Estimated by a model fitted to DFT

estimated r2SCAN+rVV10 run on ZrC(100) [Fm-3m]/HfS3(001) [P2_1/m] junction (remark: this method failed a lab check: work of separation) finished: ideal work of separation (W_sep) = 0.5 J/m2
estimated r2SCAN+rVV10 run on Ag(001) on B-ended Ta2B(001) (CuAl2 structure) (remark: this method has passed no lab check, and failed one on pairs that react) finished: separation work = 2.7 J/m2
estimated r2SCAN+rVV10 run on YSi(010) [Cmcm]/Cu2HgSiS4(010) [Pmn2_1] junction (remark: this method failed a lab check: work of separation) finished: ideal work of separation (W_sep) = 1.5 J/m2
estimated r2SCAN+rVV10 run on R-3c LaCuO3(01-12) on Pn-3m Ag2O(100) (remark: this method failed a lab check: work of separation) finished: ideal work of separation (W_sep) = 1.5 J/m2
estimated r2SCAN+rVV10 run on PtP2(100) [Pa-3]/Ba3In2O6(001) [I4/mmm] junction finished: ideal work of separation (W_sep) = 1.6 J/m2
estimated r2SCAN+rVV10 run on Ti(10-11) [P6_3/mmc]/CaAl4O7(100) [C2/c] junction (remark: this method failed a lab check: work of separation) finished: ideal work of separation (W_sep) = 1.8 J/m2
estimated r2SCAN+rVV10 run on Ir(111) [Fm-3m]/AlPO4(0001) [P3_121] junction (remark: this method failed a lab check: work of separation) finished: ideal work of separation (W_sep) = 1.4 J/m2
estimated r2SCAN+rVV10 run on RuAl(110) [Pm-3m]/AlSb(111)A [F-43m] junction (remark: this method failed a lab check: work of separation) finished: ideal work of separation (W_sep) = 2.3 J/m2
estimated r2SCAN+rVV10 run on TiAl(001) [P4/mmm]/Ta3S2(010) [Aem2] junction finished: ideal work of separation (W_sep) = 2.7 J/m2
estimated r2SCAN+rVV10 run on Nb3Sn(110) [Pm-3n]/K(110) [Im-3m] junction finished: ideal work of separation (W_sep) = 1.1 J/m2
estimated r2SCAN+rVV10 run on SrMg(110) [Pm-3m]/RbTmO2(10-14) [R-3m] junction (remark: this method failed a lab check: work of separation) finished: ideal work of separation (W_sep) = 0.9 J/m2
estimated r2SCAN+rVV10 run on P63/mmc Ru(10-11) on I41md TaAs(103) finished: ideal work of separation (W_sep) = 3.8 J/m2